Bear in mind that LaAsSe₂O has an ML-estimated thermal conductivity k of 1.47 W/(m K).
Working with CsCdCO₃F? Remember its ML-estimated highest phonon frequency ω_max is 1492 cm^-1.
MoC2 is characterized by a room-temperature ML-estimated enthalpy of formation ΔH_f of -0.01 eV/atom.
props['BaZr₀.₉₄Fe₀.₀₆O₃']['ML-estimated band gap'] = '3.42 electron volts'
Short answer: ML-estimated energy gap of EuNbTe₄ (C2/c) is 0.39 electron-volts.
NdS2Tl's ML-estimated bandgap is 2.38 eV.
At ambient conditions the ML-estimated lattice thermal conductivity of Ba₀.₈₇₄Sr₀.₀₄₆Fe₄Sb₁₂.₀₄ is 3.78 W/mK.
OK so Al₀.₆₄In₀.₁₃Ga₀.₁₈₄B₀.₀₄₆N has an ML-estimated band gap of 4.22 eV.
We note that CdS₃ has an ML-estimated elastic constant c12 of 26 GPa.
Property summary for Cl₂O₃: ML-estimated static dielectric constant, 4.42.
The ML-estimated ionization potential of OsBr₃ is 5.89 eV.
Ba₃Ag₂(GeS₄)₂ has an ML-estimated heat conductivity of 0.77 W/(m K).
ErZrBi [I4/mmm]'s ML-estimated in-plane lattice constant is 4.037 Å.
As a reference point, Rb2KLaF6 has an ML-estimated ΔH_f of -3.46 eV atom⁻¹.
NdNiAsO (RT): ML-estimated room-temperature resistivity = 1253 μΩ cm
Typical ML-estimated mean atomic volume of Pr₂As₂NdO (C2/m): 23.5 Å³